Estimates, from a fitted model

# ML-estimated bandgap [electronvolts]; ML-estimated Debye temperature [K]; ML-estimated modulus of compression [GPa]
HgN$_{0.9}$P$_{0.1}$O$_3$ = 3.73 164 27.7
Zn0.85S0.72Ga0.28P0.15 = 2.36 326 66
tetragonal AgFeSiSe$_4$ (I-4) = 1.55 197 38.0
Ag$_2$InAlSe$_4$ = 1.88 188 50.1
TlCr$_{1.8}$Co$_{3.2}$S$_8$ = 0.40 320 68
Tl2CuI4 = 1.81 100.0 14.0
hexagonal Mg$_{0.01}$Zn$_{0.99}$Se (P6$_3$mc) = 2.78 272 64
Cu2Zn0.28Cd0.72SnS4 = 1.38 279 67